Rough figures, taken from calculations and perturbed at random.

Q: What is the approximate r2SCAN meta-GGA binding energy (positive if they attract) (Y_Al(0) + O_i(0) → Y_Al–O_i(0)) for an O–Y defect pair (Oᵢ–Y_Al) in sapphire (aluminium oxide)? A: 0.5 eV.
The value we adopt for the approximate r2SCAN meta-GGA energy relative to the main interface site (in place of Ge, in the interior of Si0.25Ge0.75) of Pb substituting for Ge or Si at the interface of Ge grown on Si₀.₂₅Ge₀.₇₅(001) (1.59×10¹⁴ per cm²) (remark: the alloy is an ordered stand-in) is 0.06 eV.
As for interstitial F at the Al₀.₂₅Ga₀.₇₅As/GaAs(001) interface (1.56×10¹⁴ per cm²), the segregation energy (from the interior of Al0.25Ga0.75As) with approximate r2SCAN meta-GGA comes out at 0.01 eV.
The table lists the approximate r2SCAN+rVV10 with HSE06 band edges conduction offset (film less substrate) for the cubic LiI(100)/orthorhombic Ca₂Ge(100) interface as 1.53 eV.
In this work, the work of separation for rhombohedral InSe(0001) deposited on trigonal AgScSe₂(0001) at the approximate r2SCAN+rVV10 level is 0.88 J/m².
Approximate r2SCAN meta-GGA segregation energy (from the interior of Si) for Na_i at the Si₀.₇₅Ge₀.₂₅/Si(001) heterointerface (0.84×10¹⁴ per cm²) (remark: the alloy is an ordered stand-in): -0.2 eV.
For Re-doped W at 400 K, the free energy of segregation to grain boundaries at the approximate r2SCAN meta-GGA level of theory is -0.73 eV.
The table lists the approximate HSE06 hybrid DFT binding energy (positive if they attract) (Fermi level at the host's own trapped hole's level) for a Mg–C defect pair (Mg_Ga–C_O) in β-gallia (remark: C_O–Mg_Ga(+5) has rearranged away from the named sites; C_O–Mg_Ga(+5) may not be converged; the host may rearrange around C_O–Mg_Ga(+5); C_O(+5) may not be converged) as 3.5 eV.
